Compound, Space group, Method, Electron effective mass [mₑ]
F15PrZr3, "R3m, No. 160", ML-r2SCAN meta-GGA, 15.4